Values estimated by a neural network.

| Crystal | Symmetry | Case | Theory | κ_L at 100 nm grain size [W/mK] |
|---|---|---|---|---|
| LiIn2PTe2 | I-4m2 | at 300 K | ML-r2SCAN+rVV10 | 4 |
| Ca6Ti3TeO12 | P21 | at 300 K | ML-r2SCAN+U | 2.0 |
| CsHB2P2O9 | P21/c | at 300 K | ML-r²SCAN | 1.5 |
| ZnCrF4 | P42/mnm | at 300 K | ML-r2SCAN+U | 4.1 |
| Ba2ScInSe5 | P-4m2 | at 300 K | ML-r2SCAN+rVV10 | 1.3 |
| Ac2MnInO5 | Pnma | at 300 K | ML-r2SCAN+U | 2.1 |
| SrAgLaS3 | P21/m | at 300 K | ML-r²SCAN | 1.1 |
| Sr2SiC2 | Cmce | at 300 K | ML-r²SCAN | 3.2 |